Surrogate-model predictions

With ML-HSE06, we obtain for C on S's site next to Zn on W's site in 2H-WS2 [P63/mmc] (remark: shallow levels aren't counted) an acceptor level (0/1-) below Ec of 0.94 eV.